According to ML-r2SCAN shifted to the HSE06 gap, Hg2Ni(CN)4 in P21/c has a refractive index at 589 nm of 1.99.